## LaGa0.25Sc0.75O3/CaSnO3 on PbHfO3(001)
an ML model of a dielectric-dependent hybrid + spin-orbit coupling results
remark: this method failed a lab check
valence-band edge of LaGa0.25Sc0.75O3 above that of CaSnO3: 0.68 eV

## In0.5625Al0.4375As0.5Sb0.5/InAs0.1875P0.8125 on InP(001)
ML-HSE06 + spin-orbit coupling results
remark: this method failed a lab check
conduction-band edge of InAs0.1875P0.8125 above that of In0.5625Al0.4375As0.5Sb0.5: -0.50 eV

## AsGeNZn (space group Cc)
ML-r2SCAN results
hole effective mass: 0.37 mₑ

## vanadium metal (space group P6_3/mmc), dilute Co dopant
ML-r2SCAN results
solution energy relative to the elemental solute: -0.10 eV